# A fitted model's guesses for known or invented materials (not calculations)

crystal; symmetry; system; functional; remark; result
rhombohedral BiSbTe3; R3m; S interstitial; an ML model of the study of a defect (r2SCAN+rVV10, against HSE06's band edges); further charges may be stable; defect formation energy for a midgap Fermi level, minimized over the allowed atomic chemical potentials 1.5 eV
Ba2HfO4; P42/ncm; N on O's site; an ML model of the study of a defect (r2SCAN, against HSE06's band edges); further charges may be stable; defect formation energy for a midgap Fermi level, minimized over the allowed atomic chemical potentials 1.3 eV
tetragonal Sr4SbAsO; I4mm; N at the O position, growth conditions giving the lowest defect formation energy; ML-r2SCAN+rVV10 with HSE06 band edges; further charges may be stable; defect formation energy with EF halfway between the VBM and CBM 0.2 eV
Hg2CdTe3; Cc; interstitial H; an ML model of the study of a defect (r2SCAN+rVV10, against HSE06's band edges); further charges may be stable; defect formation energy for a midgap Fermi level, minimized over the allowed atomic chemical potentials 1.3 eV
BaYSnP3; Cmcm; O on P's site, in the growth that favours it most; ML-r2SCAN with HSE06 band edges; further charges may be stable; defect formation energy with EF halfway between the VBM and CBM 1.5 eV
pyrochlore Y2Os2O7; -; Cu at the Os position; an ML model of the study of a defect (r2SCAN, against HSE06's band edges); further charges may be stable; defect formation energy for a midgap Fermi level, minimized over the allowed atomic chemical potentials 0.8 eV
monoclinic BiLaO3; C2/c; Se at the O position, growth conditions giving the lowest defect formation energy; ML-r2SCAN with HSE06 band edges; further charges may be stable; defect formation energy with EF halfway between the VBM and CBM 2.1 eV
Hf3GeO8; I-42m; Cu on Ge's site, in the growth that favours it most; ML-r2SCAN with HSE06 band edges; further charges may be stable; defect formation energy with EF halfway between the VBM and CBM 0.5 eV
monoclinic CsSeO3F; P21; F-on-O antisite, growth conditions giving the lowest defect formation energy; ML-r2SCAN with HSE06 band edges; further charges may be stable; defect formation energy with EF halfway between the VBM and CBM 0.8 eV
triclinic SbPS4; P-1; As at the S position, growth conditions giving the lowest defect formation energy; ML-r2SCAN+rVV10 with HSE06 band edges; further charges may be stable; defect formation energy with EF halfway between the VBM and CBM 0.9 eV
perovskite CaSnO3; -; S at the O position, growth conditions giving the lowest defect formation energy; ML-r2SCAN with HSE06 band edges; further charges may be stable; defect formation energy with EF halfway between the VBM and CBM 2.4 eV
fischesserite (Ag3AuSe2); -; Mo at the Ag position, growth conditions giving the lowest defect formation energy; ML-r2SCAN with HSE06 band edges; further charges may be stable; defect formation energy with EF halfway between the VBM and CBM 2.7 eV
Zn3MoN4; Pmn21; Nb on Mo's site; an ML model of the study of a defect (r2SCAN, against HSE06's band edges); further charges may be stable; defect formation energy for a midgap Fermi level, minimized over the allowed atomic chemical potentials 1.3 eV
monoclinic SrSiN2; P21/c; Pr at the Sr position, growth conditions giving the lowest defect formation energy; ML-r2SCAN with HSE06 band edges; further charges may be stable; defect formation energy with EF halfway between the VBM and CBM 0.3 eV
Bi12GeO20; I23; interstitial N; an ML model of the study of a defect (r2SCAN, against HSE06's band edges, with one trapped carrier's self-interaction removed); further charges may be stable; defect formation energy for a midgap Fermi level, minimized over the allowed atomic chemical potentials 4.3 eV
tetragonal GeS2; I-42d; F interstitial; an ML model of the study of a defect (r2SCAN, against HSE06's band edges); further charges may be stable; defect formation energy for a midgap Fermi level, minimized over the allowed atomic chemical potentials 1.1 eV